{"formula": "MgRuB4", "sg": "Pbam", "xc": "ML-DFT-r2SCAN", "cohesion energy [eV/atom]": 5.71}
{"formula": "Dy5Bi3", "sg": "P63/mcm", "xc": "ML-r2SCAN+rVV10", "cohesion energy [eV/atom]": 4.67}
{"formula": "ZrNiIr", "sg": "Imma", "xc": "ML-DFT-r2SCAN", "cohesion energy [eV/atom]": 6.51}
{"formula": "Hf12MgZn7Te4", "sg": "R3m", "xc": "ML-DFT-r2SCAN", "cohesion energy [eV/atom]": 4.39}
{"formula": "Zr12N13", "sg": "R-3m", "xc": "ML-DFT-r2SCAN", "cohesion energy [eV/atom]": 7.11}
{"formula": "Cs3SiH7", "sg": "P4/mbm", "xc": "ML-DFT-r2SCAN", "cohesion energy [eV/atom]": 2.32}
{"formula": "CH8BN", "sg": "Fdd2", "xc": "ML-DFT-r2SCAN", "cohesion energy [eV/atom]": 3.59}
{"formula": "MgFe2SiP", "sg": "I4mm", "xc": "ML-DFT-r2SCAN", "cohesion energy [eV/atom]": 4.16}
{"formula": "Ga9AgIn2", "sg": "P42/nnm", "xc": "ML-DFT-r2SCAN", "cohesion energy [eV/atom]": 2.61}
{"formula": "Y4MgF6", "sg": "Cmmm", "xc": "ML-DFT-r2SCAN", "cohesion energy [eV/atom]": 5.25}
{"formula": "Sc3Ni2IrSn3", "sg": "P-62m", "xc": "ML-DFT-r2SCAN", "cohesion energy [eV/atom]": 4.91}
{"formula": "SrMn2S6", "sg": "Cmce", "xc": "ML-r2SCAN+rVV10", "cohesion energy [eV/atom]": 3.98}